Task: estimate the ML-RPBE result for GaW3Si5(0001) (space group P3221).
Answer: DFT (RPBE) adsorption energy for H* -0.27 eV

Task: estimate the ML-r²SCAN+rVV10 result for Ba3Sr3As4P2 (space group P-62m) (remark: without LO-TO splitting).
Answer: highest-frequency Γ mode without LO–TO splitting 358 1/cm

Task: estimate the ML-r²SCAN with hybrid band edges result for a film of amorphous Ta0.8Ti0.2O2.4 on InAs (remark: a learned potential made the glass; this method failed a lab check).
Answer: conduction band offset (barrier for electrons) 2.45 eV

Q: What does ML-HSE06 hybrid DFT give for TiRb3Cl4F2(107) (space group I4/mmm) (from the bulk band edges)?
A: The E_vac − E_VBM is 5.14 eV.

Q: What does ML-HSE06+SOC give for Si0.75Ge0.25/Si0.46875Ge0.53125 on InP(110) (remark: this method failed a lab check)?
A: The VBO (Si0.75Ge0.25 relative to Si0.46875Ge0.53125) is -0.14 eV.

Q: What does ML-r²SCAN+U and HSE06 give for NiNa2O2 (space group I4/mmm)?
A: The high-frequency dielectric constant is 2.93.

Task: estimate the ML-r2SCAN meta-GGA result for ScAgS2 (space group P212121) (remark: without LO-TO splitting).
Answer: highest-frequency Γ mode without LO–TO splitting 351 1/cm

Task: estimate the ML-r2SCAN meta-GGA result for GaNaO2 (space group I-42d).
Answer: high-frequency dielectric constant 2.88

Q: What does ML-r²SCAN+rVV10 give for CsBi2VO6 (space group Pca21)?
A: The average electron effective mass is 2.20 m0.

Task: estimate the ML-HSE06 hybrid DFT result for V_{Sr} in Sr4Si2O7F2 (space group P21/c) (remark: further charges may be stable).
Answer: (0/-) CTL above the VBM 0.84 eV

Task: estimate the ML-r2SCAN meta-GGA result for Sn2Pd2Sr (space group P21/m).
Answer: plasma energy ħω_p 4.62 eV

Q: What does ML-r²SCAN+rVV10 give for Tl2LiSbS4 (space group I-4)?
A: The direction-averaged phonon thermal conductivity of the isotopically pure crystal at 300 K from the Boltzmann transport equation with r2SCAN is 0.38 W/m-K.

Q: What does ML-r2SCAN meta-GGA give for Mn2Cr3N(120) (space group P41)?
A: The work function is 3.91 eV.

Q: What does ML-r2SCAN meta-GGA give for VHf5C6(131) (space group C2/m)?
A: The work function is 3.88 eV.

Q: What does ML-r2SCAN meta-GGA give for a dilute As solute in Ga (space group P63/mmc)?
A: The enthalpy of dissolution of the solute from its elemental form is 0.44 eV.

Q: What does an ML model of the study of a defect (r²SCAN+rVV10, against HSE06's band edges, with one trapped carrier's self-interaction removed) give for P_{S} in GaCuAgBS4 (space group P2221) (remark: further charges may be stable)?
A: The formation energy of the defect with the Fermi level at mid-gap, under growth conditions that favour it is 0.82 eV.

Q: What does ML-r2SCAN meta-GGA give for neutral V_{O} in CoBa3As2O9 (space group P-3m1) (under oxygen-rich conditions)?
A: The defect formation enthalpy ΔHf is 2.48 eV.

Q: What does ML-r²SCAN+rVV10 give for Pb2S(11-2) (space group C2/m)?
A: The specific surface energy is 0.35 J m⁻².

Task: estimate the ML-r2SCAN meta-GGA result for MgCaBa (space group Cmmm).
Answer: estimated bandgap energy 0.00 eV

Q: What does an ML model of the study of adsorption in HSE06 (starting from r²SCAN's structures) give for CoC4(111) (space group Fmmm)?
A: The DFT-HSE06 adsorption energy of atomic oxygen is 0.87 eV.

Task: estimate the ML-r2SCAN meta-GGA result for Ir/Al site exchange in Al7Ir2Ac3 (space group R-3m) (charge: 0).
Answer: close anti-site pair energy 1.41 eV

Q: What does ML-r²SCAN+rVV10 give for Hf0.69Si0.19Y0.12O1.94 glass (remark: a learned potential made the glass)?
A: The ρ is 7.64 g/cm3.

Task: estimate the ML-r²SCAN+rVV10 result for CuC3NH4Te (space group P-1).
Answer: E_f -0.01 eV/atom

Q: What does ML-r²SCAN+rVV10 with HSE06 band edges give for Fm-3m Al(110) on R-3m Tl2O(0001) (remark: this method failed a lab check)?
A: The Ec − EF at the interface is -0.21 eV.

Q: What does ML-DD-RSH-CAM give for I_{O} in MnCuBO3 (space group P1) (remark: further charges may be stable)?
A: The (0/-) CTL above the VBM is 3.03 eV.

Task: estimate the ML-r2SCAN meta-GGA result for VNaTeO6 (space group P-31c).
Answer: electronic part of the relative permittivity at the r²SCAN level 4.23

Q: What does ML-r2SCAN meta-GGA give for amorphous Al65Si22Pb13 oxide (remark: a learned potential made the glass)?
A: The dielectric constant κ (static) is 8.6.

Q: What does ML-r2SCAN meta-GGA give for CoVScB6 (space group P2/m)?
A: The estimated bandgap energy is 0.00 eV.

Task: estimate the ML-r²SCANh result for Cd2(OH)3Cl (space group Pnma).
Answer: E_f -1.26 eV/atom

Q: What does ML-r²SCAN with HSE06 band edges give for Sc on Tb's site in TbPO4 (space group I41/amd) (in the growth that favours it most) (remark: further charges may be stable)?
A: The formation energy (EF = Eg/2) is 0.34 eV.

Q: What does ML-r2SCAN meta-GGA give for Hg2Ni2OF6 (space group Fd-3m)?
A: The G is 33.7 GPa.

Q: What does ML-r²SCAN+D3 give for Ga0.11Ge0.24Sb0.13Te0.22Se0.3 glass (remark: a learned potential made the glass)?
A: The formation energy per atom (ΔEf) is -0.15 eV/atom.